Values estimated by a neural network for known or invented materials (not first-principles results)

At the ML-r²SCAN level, In and Nd on each other's sites in In3NdO6 [Ia-3] (charge: 0) shows an energy required to interchange two atoms on nearby lattice sites of 0.04 eV. According to ML-r2SCAN+rVV10 with HSE06 band edges, V_Cs in Cs₂FrSb₃ [Pm, #6] (in the growth that favours it most) (remark: further charges may be stable) has a defect formation enthalpy with the Fermi energy at midgap of 0.67 eV. According to ML-r2SCAN, quasi-harmonic to first order, Si₅As₆O₂₅ [P1, #1] has a mean linear thermal expansion coefficient at 300 K from r2SCAN of 3.7 ppm/°C. At the ML-r2SCAN with HSE06 band edges level, a film of V₃B₂ on O-terminated diamond(110) (remark: this method failed a lab check) shows a Schottky barrier to the conduction band of 3.06 eV.